# Approximate values from a learned model for real and hypothetical materials (not simulated directly)

* ZrPtGa [#190]: ML-DFT-r2SCAN energy of formation -1.1 eV/atom
* InBi7TeSe7F8 [#18]: ML-r2SCAN+rVV10 energy of formation -1.4 eV/atom
* TiMo2N4 [Pmmn]: ML-DFT-r2SCAN energy of formation -1.0 eV/atom
* SrAu4Ga2 [#65]: ML-DFT-r2SCAN energy of formation -0.5 eV/atom
* Pb15CrSe16 [Im-3m]: ML-DFT-HSE06 energy of formation -0.6 eV/atom
* Sr8Rh3TaS16 [I-4]: ML-DFT-r2SCAN energy of formation -1.6 eV/atom
* BiHfOAsF2 [#25]: ML-DFT-r2SCAN energy of formation -2.4 eV/atom
* MgAl3O5 [#14]: ML-DFT-r2SCAN energy of formation -3.1 eV/atom
* SrGa9Sn3 [#12]: ML-DFT-r2SCAN energy of formation 0.0 eV/atom
* Pd2AsAt [#166]: ML-r2SCAN+rVV10 energy of formation -0.2 eV/atom
* SrSn2O3 [#4]: ML-vdW-DF-cx energy of formation -1.9 eV/atom
* Na3PbIn3Br8 [#166]: ML-r2SCAN+rVV10 energy of formation -1.2 eV/atom
* Ba2InTaO6 [#225]: ML-r2SCAN+rVV10 energy of formation -3.0 eV/atom
* ordered PbZr0.75Ti0.25O3 [#8]: ML-r2SCAN+U energy of formation -2.7 eV/atom
* LiCoB4 [#191]: ML-DFT-r2SCAN energy of formation -0.1 eV/atom
* TeRh4Au3N2O2 [R-3m]: ML-DFT-r2SCAN energy of formation -0.1 eV/atom